Rough figures, taken from calculations and perturbed at random.

With exchange and correlation described by approximate HSE06, the double acceptor level (−/2−) below Ec for a complex of Hf-site Y and Si-site Al (Y_Hf–Al_Si) in zircon-type hafnium silicate is about 5.94 eV.
What does approximate HSE06 give for the donor level (+/0) below Ec of a complex of Hf-site La and Hf-site Al (La_Hf–Al_Hf) in HZO (Pc, chemically ordered alloy) (remark: the host may rearrange around Al_Hf–La_Hf(+1); the host may rearrange around Al_Hf–La_Hf(0))? about 4.93 eV.
Entry for a complex of interstitial H and N-site O (Hᵢ–O_N) in beta-silicon nitride (P6₃/m) (remark: the host may rearrange around O_N–H_i(-4); some electrons of O_N–H_i(-4) may be the host's own; O_N–H_i(-4) may not be converged): approximate HSE06 transition level (2−/4−) below Ec = 0.3 eV.
The predicted double acceptor level (−/2−) below Ec for a complex of Ga-site Zn and Ga-site Mg (Zn_Ga–Mg_Ga) in gallium arsenide (remark: Mg_Ga–Zn_Ga(-1) may not be converged), using approximate HSE06, is about 0.6 eV.
We consider Cl on O's site next to a vacancy of O in wurtzite ZnO (P63mc), for which the approximate HSE06 transition level (3+/+) below Ec is about 1.35 eV.
Here the triple donor level (3+/2+) below Ec for a complex of the O vacancy and the In vacancy (V_O–V_In) in bixbyite indium oxide (Ia3̄) (remark: the host may rearrange around v_In–v_O(+3); the host may rearrange around v_In–v_O(+2)) is given by approximate HSE06 as about 2.29 eV.
For C vacancy in 3C-SiC (F-43m), approximate HSE06 gives the double donor level (2+/+) below Ec as 1.0 eV.
Question: For Al on Si's site next to Al on Si's site in Si2N2O (Cmc21), what is the double acceptor level (−/2−) below Ec in approximate HSE06? Answer: about 4.66 eV.
Checked the approximate HSE06 acceptor level (0/−) below Ec for a complex of Sn-site Zn and O-site F (Zn_Sn–F_O) in cassiterite (tin dioxide) and got about 2.2 eV.
Result for a complex of B-site Si and a B antisite on the N site (Si_B–B_N) in h-boron nitride (remark: B_N–Si_B(-3) may not be converged), approximate HSE06 level, transition level (−/3−) below Ec: 0.3 eV.
We consider the B vacancy (V_B) in h-boron nitride (P6₃/mmc) (remark: v_B(-3) may not be converged; v_B can rearrange into a lower defect), for which the approximate HSE06 triple acceptor level (2−/3−) below Ec is 0.1 eV.
Entry for a complex of Y-site Zr and Y-site Hf (Zr_Y–Hf_Y) in cubic yttrium oxide (Ia3̄): approximate HSE06 double donor level (2+/+) below Ec = 1.21 eV.
Here the donor level (+/0) below Ec for Ga on Si's site next to Hf on Si's site in α-quartz SiO2 (P3221) (remark: Ga_Si–Hf_Si(+1) has rearranged away from the named sites; Ga_Si–Hf_Si(0) has rearranged away from the named sites; the host may rearrange around Ga_Si–Hf_Si(+1)) is given by approximate HSE06 as about 7.49 eV.
Estimated transition level (3+/0) below Ec for a complex of O-site C and Al-site C (C_O–C_Al) in corundum (alumina) (remark: a level of C_Al–C_O may be missing) (approximate HSE06): 5.34 eV.
The approximate HSE06 result for the acceptor level (0/−) below Ec of a complex of the Si vacancy and C-site Cl (V_Si–Cl_C) in 4H-silicon carbide is 1.14 eV.
